# Values estimated by a neural network for materials that may not exist

We ran ML-r²SCAN+rVV10 and r²SCAN on CuAlAs2Se6 (space group R3) and found that its largest thickness coupling k2 is 1.18 %.

When tin zinc sulfide (SnZnS2) (space group P3m1) is calculated with ML-DFT-r2SCAN, the largest thickness coupling k2 is 10.49 %.

When La9Mg6Sc3Cd2Te2O24 (space group I-43m) is calculated with ML-DFT-r2SCAN, the largest thickness coupling k2 is 0.48 %.

When manganese zinc cadmium telluride (MnZnCdTe3) (space group P-4m2) is calculated with ML-r²SCAN+rVV10 and PBEsol+U, the largest thickness coupling k2 is 0.03 %.

We ran ML-DFT-r2SCAN on SrAg2SnS4 (space group I222) and found that its largest thickness coupling k2 is 0.08 %.

When ScTaO4 (scandium tantalate) (space group Pnc2) is calculated with ML-DFT-r2SCAN, the largest thickness coupling k2 is 7.74 %.

We ran ML-DFT-r2SCAN on ScPtSb (space group F-43m) and found that its largest thickness coupling k2 is 0.12 %.

We ran ML-r²SCAN+U and HSE06 on LiBiP2O7 (space group P21) and found that its largest thickness coupling k2 is 5.02 %.

We ran ML-DFT-r2SCAN on calcium zinc tin arsenide (CaZnSn2As4) (space group I-4) and found that its largest thickness coupling k2 is 0.94 %.

We ran ML-DFT-r2SCAN on Na4MgB2Se6 (space group C2) and found that its largest thickness coupling k2 is 0.83 %.

When ordered BeGeSb1.5P0.5 (space group C2) is calculated with ML-DFT-r2SCAN, the largest thickness coupling k2 is 0.20 %.

We ran ML-r²SCAN+rVV10 and r²SCAN on Pb3O2(SO3) (space group Cmc21) and found that its largest thickness coupling k2 is 2.06 %.

When Na5Tb4Ti4O16F (space group I-4) is calculated with ML-DFT-r2SCAN, the largest thickness coupling k2 is 0.24 %.

We ran ML-DFT-r2SCAN on MgZnTe2 (space group P-4m2) and found that its largest thickness coupling k2 is 0.04 %.

When copper zirconium bromide (Cu2ZrBr8) (space group I222) is calculated with ML-r²SCAN and HSE06, the largest thickness coupling k2 is 0.08 %.

When PbLiAuGeS4 (space group C2) is calculated with ML-r²SCAN+rVV10 and r²SCAN, the largest thickness coupling k2 is 6.88 %.